Crystal  Symmetry  Theory  Result
NbWRhIr  P312  ML-r²SCAN  B0 296 GPa
Ca6Hf13N19  R-3, #148  ML-r²SCAN  B0 206 GPa
Cs4MgGa12Sb6P4  R-3, #148  ML-r²SCAN  Tr(κL)/3 of the isotopically pure material at 300 K (BTE, r2SCAN functional) 1.76 W/(m K)
C8H4FNO2 (011) surface  P21/c, #14  ML-r2SCAN+rVV10  surface formation energy 0.16 J/m^2